Estimates, from a fitted model

For each compound: ML-estimated volume per atom [Å³/atom]; ML-estimated Debye temperature Θ_D [K]
Al11S4Tm4: 19.22 368
NdAgS2: 22.3 249
rhombohedral Cs4KLiFe2F12 (R-3m): 17.45 250
Si0.31Ge0.69: 21.8 422
Tl4Ni7Sb6O24: 13.29 348
YPdSi: 18.44 327
CsAgSe: 32.6 142
V2S2O7F2: 12.83 370